Machine-learning estimates, not calculations

Task: estimate the ML-predicted r2SCAN+rVV10 result for C2/m HgCdO2(11-1) on R-3m YOF(0001).
Answer: work of separation 0.55 J/m²

Task: estimate the ML-predicted r2SCAN+rVV10 result for the antifluorite Rh2P(100)/tetragonal Ta2B(001) interface.
Answer: work of separation 6.13 J/m²

Task: estimate the ML-predicted r2SCAN+rVV10 result for Pa-3 PtAs2(110) on Fm-3m MgO(100).
Answer: work of separation 0.48 J/m²

Task: estimate the ML-predicted r2SCAN+rVV10 result for the orthorhombic ScAlN2(010) [wurtzite (10-10)]/cubic KMgF3(110) interface.
Answer: work of separation 1.11 J/m²

Task: estimate the ML-predicted r2SCAN+rVV10 result for the hexagonal Pt2B(0001)/orthorhombic BaAg2(011) interface.
Answer: work of separation 2.3 J/m²

Q: What does ML-predicted r2SCAN+rVV10 give for the Cu3Au-type PaIr3(111)/tetragonal TiAl(001) interface?
A: The work of separation is 5.02 J/m².

Task: estimate the ML-predicted r2SCAN+rVV10 result for the orthorhombic FeAl6(001)/tetragonal V3B2(100) interface.
Answer: work of separation 4.12 J/m²

Task: estimate the ML-predicted r2SCAN+rVV10 result for the hexagonal ZrNi3(10-11)/hexagonal SrP(10-10) interface (remark: this method failed a lab check: work of separation).
Answer: work of separation 2.71 J/m²

Q: What does ML-predicted r2SCAN+rVV10 give for the orthorhombic CuTe(001)/cubic LuMg(110) interface?
A: The work of separation is 1.82 J/m².

Task: estimate the ML-predicted r2SCAN+rVV10 result for the tetragonal PbClF(001)/cubic CdS(110) interface.
Answer: work of separation 0.4 J/m²

Q: What does ML-predicted r2SCAN+rVV10 give for the cubic LuRh2(100)/c-BN(100) interface (remark: this method failed a lab check: work of separation)?
A: The work of separation is 3.55 J/m².

Q: What does ML-predicted r2SCAN+rVV10 give for the fcc Au(100)/orthorhombic BaH2(001) interface (remark: this method failed a lab check: work of separation)?
A: The work of separation is 1.26 J/m².

Task: estimate the ML-predicted r2SCAN+rVV10 result for the cubic RuAl(111)/tetragonal CuGaTe2(110) interface (remark: this method failed a lab check: work of separation).
Answer: work of separation 2.58 J/m²

Q: What does ML-predicted r2SCAN+rVV10 give for P4/nmm LaOCl(001) on R-3m TlBiS2(0001)?
A: The work of separation is 0.22 J/m².

Q: What does ML-predicted r2SCAN+rVV10 give for I4/mcm W2B(211) on I4/mmm K2MgH4(001) (remark: this method failed a lab check: work of separation)?
A: The work of separation is 1.06 J/m².

Task: estimate the ML-predicted r2SCAN+rVV10 result for P-3m1 SiTe2(0001) on P-3m1 Ti2O(01-11).
Answer: work of separation 2.07 J/m²

Q: What does ML-predicted r2SCAN+rVV10 give for the hexagonal Zr(0001)/trigonal SnSe2(0001) interface (remark: this method failed a lab check: work of separation)?
A: The work of separation is 3.36 J/m².

Q: What does ML-predicted r2SCAN+rVV10 give for the tetragonal WB(112)/rock-salt LiI(100) interface (remark: this method failed a lab check: work of separation)?
A: The work of separation is 0.71 J/m².

Q: What does ML-predicted r2SCAN+rVV10 give for AgMg(110) on ZrSi(210) (FeB structure) (remark: this method has passed no lab check, and failed one on pairs that react)?
A: The work of separation is 2.13 J/m².

Q: What does ML-predicted r2SCAN+rVV10 give for P4/mmm NbIr(110) on Fm-3m NdTe(100)?
A: The work of separation is 2.39 J/m².

Q: What does ML-predicted r2SCAN+rVV10 give for the tetragonal SrMoO4(001)/orthorhombic Bi2GeO5(100) interface?
A: The work of separation is 1.07 J/m².

Q: What does ML-predicted r2SCAN+rVV10 give for Fm-3m Ag(100) on Im-3m Na(100)?
A: The work of separation is 1.09 J/m².

Task: estimate the ML-predicted r2SCAN+rVV10 result for the fcc Co(100)/cubic SrTl(110) interface.
Answer: work of separation 2.15 J/m²

Q: What does ML-predicted r2SCAN+rVV10 give for Fm-3m TaC(100) on F-43m YNiBi(100) (remark: this method failed a lab check: work of separation)?
A: The work of separation is 1.84 J/m².